formula; method; remark; ΔE_form [eV atom⁻¹]
a-S0.51Ge0.2Al0.15P0.14; ML-r2SCAN+D3; a learned potential made the glass; -0.5
a-Te0.74Ge0.19Ga0.07; ML-r2SCAN+D3; a learned potential made the glass; 0.0
a-S0.62As0.33Se0.05; ML-r2SCAN+D3; a learned potential made the glass; 0.0
amorphous Si56Al44 oxynitride with 34% N; ML-DFT (r2SCAN); a learned potential made the glass; -2.3
amorphous Sb26Te37As37; ML-r2SCAN+D3; a learned potential made the glass; 0.1
amorphous Ge14Si8Se78; ML-r2SCAN+D3; a learned potential made the glass; -0.1
a-S0.6As0.16Sb0.16Te0.08; ML-r2SCAN+D3; a learned potential made the glass; -0.1
amorphous Si67Ta33 oxynitride with 23% N; ML-DFT (r2SCAN); a learned potential made the glass; -2.4